# A fitted model's guesses for possibly hypothetical materials (not simulated directly)

ML-r2SCAN+rVV10 with HSE06 band edges run on ordered Ba0.5Ca0.5Te2 [I422], Te(Ba) defect, at the chemical potential limit most favorable to the defect (remark: further charges may be stable) finished: formation energy with Fermi level in mid gap = 0.90 eV
an ML model of the study of a defect (r2SCAN+rVV10, against HSE06's band edges) run on Mg3CdSe4 [P-43m], N on Se's site (remark: further charges may be stable) finished: defect's formation energy in mid-gap, under the growth that favours it = 2.27 eV
ML-r2SCAN+rVV10 with HSE06 band edges run on HgCdS2 [Pna21], In on Cd's site, in the growth that favours it most (remark: further charges may be stable) finished: formation energy with Fermi level in mid gap = -0.46 eV
ML-r2SCAN with HSE06 band edges run on SnBeAg2S4 [I-4], P(S) defect, at the chemical potential limit most favorable to the defect (remark: further charges may be stable) finished: formation energy with Fermi level in mid gap = 1.55 eV
ML-r2SCAN+rVV10 with HSE06 band edges run on GeSb4S7 [P21/m], Te(Sb) defect, at the chemical potential limit most favorable to the defect (remark: further charges may be stable) finished: formation energy with Fermi level in mid gap = 0.57 eV
ML-r2SCAN with HSE06 band edges run on HfRbF5 [Cmce], H(i) defect, at the chemical potential limit most favorable to the defect (remark: further charges may be stable) finished: formation energy with Fermi level in mid gap = 1.06 eV
ML-r2SCAN with HSE06 band edges run on AlY3P4 [P-43m], Vac(Al) defect, at the chemical potential limit most favorable to the defect (remark: further charges may be stable) finished: formation energy with Fermi level in mid gap = 2.79 eV
ML-r2SCAN with HSE06 band edges run on AlLaO3 [R-3c], H(i) defect, at the chemical potential limit most favorable to the defect (remark: further charges may be stable) finished: formation energy with Fermi level in mid gap = 1.90 eV